C2/m niobium diantimonide (001)/F-43m beryllium sulfide (110) interface by ML-r²SCAN+rVV10 with HSE06 band edges (remark: this method failed a lab check) => Schottky barrier height for electrons 1.44 eV
Pm-3m lanthanum hexaboride (111)/Pnma bismuth trifluoride (010) interface by ML-r²SCAN+rVV10 with HSE06 band edges (remark: this method failed a lab check) => Schottky barrier height for electrons 1.06 eV